# Surrogate-model predictions for possibly hypothetical materials

compound & symmetry & functional & mean interband ε2 from 800 to 2500 nm \\
\hline
BaCa3Al6Ga2Fe20 & Pm & ML-DFT (r2SCAN) & 38.1 \\